Estimates from a network trained on simulations for materials that may not exist (not simulated directly).

ML-r²SCAN+SOC gives IrAlCl6 (C2, no. 5) a VB spin splitting of 27.2 meV.
ML-r²SCAN+SOC gives TiCaO3 (R-3c, no. 167) a VB spin splitting of 0.0 meV.
ML-r²SCAN+SOC predicts that K2PtSe6H6 (P-3, no. 147) has a VB spin splitting of 0.0 meV.
ML-r²SCAN+SOC gives BaScBS4 (P21/m) a VB spin splitting of 0.0 meV.
ML-r²SCAN+SOC gives SnSrGe2O6 (C2/c, no. 15) a VB spin splitting of 0.0 meV.
ML-r²SCAN+SOC gives TcGe2S3O3 (C2/c, no. 15) a VB spin splitting of 0.0 meV.
ML-r²SCAN+SOC predicts that CoInZn2Al4Te4S6 (P-1, no. 2) has a VB spin splitting of 0.1 meV.
ML-r²SCAN+SOC gives SnRb2As2O7 (Pmna, no. 53) a VB spin splitting of 0.0 meV.
ML-r²SCAN+SOC predicts that ScCdAsO (Pmc2_1, no. 26) has a VB spin splitting of 1.4 meV.
ML-r²SCAN+SOC gives AuScBaS2Se (Cmcm, no. 63) a VB spin splitting of 0.0 meV.
ML-r²SCAN+SOC gives MoCuCa2N4 (Pmn2_1, no. 31) a VB spin splitting of 1.2 meV.
ML-r²SCAN+SOC predicts that AlGaRb2S4 (Fddd, no. 70) has a VB spin splitting of 0.0 meV.